Estimates, from a fitted model

For each compound: ML-estimated ε_0; ML-estimated modulus of compression [gigapascals]
Ba4TbB3O10: 11.9 76
CaIF: 8.3 24
DyTiNbO6: 27.0 160
Sr0.8Ba1.2InNbLa0.036O6.054: 29.3 140
GdFe3Cd4O10: 21.4 160
LaMg3Mo2O16Ta3: 23.7 150
SrHf0.9Ti0.1O3: 33.8 160
Cs2Si2TeBr8Cl6: 6.7 10